Q: What does ML-r²SCAN give for Rh2Si on CdZnTe2(110)?
A: The interface energy is 1.12 J/m².

Q: What does ML-r²SCAN give for a Co2Al3/ZnSe(001) Schottky junction?
A: The interface energy is 0.97 J/m².

Task: estimate the ML-r²SCAN result for a Ti3SiC2/α-Ga2O3(0001) Schottky junction.
Answer: interface energy -3.91 J/m²

Q: What does ML-r²SCAN give for an AuCu/N-terminated diamond(110) Schottky junction?
A: The interface energy is 5.07 J/m².